# Neural-network predictions for possibly hypothetical materials

[ML-DFT (r2SCAN)] largely disordered Ta3Ca/HfO2, with 7 interfacial O atoms per nm² (remark: a learned potential made the glass): work of separation with slabs frozen at the interface geometry = 3.05 J/m²
[ML-DFT (r2SCAN)] Ir3Zn/ZrO2, with 7 interfacial O atoms per nm² (remark: a learned potential made the glass): work of separation with slabs frozen at the interface geometry = 2.59 J/m²